| crystal | theory | remark | predicted Tauc optical gap [eV] |
|---|---|---|---|
| a-SiO₂-B₂O₃-GeO₂ (molar ratio 76.2:10.5:13.3) | ML-r2SCAN with HSE06's shift | a learned potential made the glass; this method failed a lab check | 6.63 |
| amorphous Al71Zr11Ta10Sc8 oxide | ML-r2SCAN with HSE06's shift | a learned potential made the glass; this method failed a lab check | 5.28 |
| amorphous SiO₂-doped SnO₂ (15 mol% SiO₂) | ML-r2SCAN with HSE06's shift | a learned potential made the glass; this method failed a lab check | 2.49 |
| a-B₂O₃-Al₂O₃-SiO₂-P₂O₅ (molar ratio 50.4:17.4:26.1:6.1) | ML-r2SCAN with HSE06's shift | a learned potential made the glass; this method failed a lab check | 7.50 |
| a-Al₂O₃-SiO₂-HfO₂-ZrO₂ (molar ratio 49.3:31.3:11.9:7.5) | ML-r2SCAN with HSE06's shift | a learned potential made the glass; this method failed a lab check | 5.86 |
| a-GeO₂-SnO₂-ZnO (molar ratio 43:38:19) | ML-r2SCAN with HSE06's shift | a learned potential made the glass; this method failed a lab check | 2.84 |
| a-Se₆₁Ge₁₆Si₁₂Mg₁₁ | ML-r2SCAN with HSE06's shift | a learned potential made the glass; this method failed a lab check | 1.95 |
| amorphous Sb27Se57As16 | ML-r2SCAN with HSE06's shift | a learned potential made the glass; this method failed a lab check | 1.34 |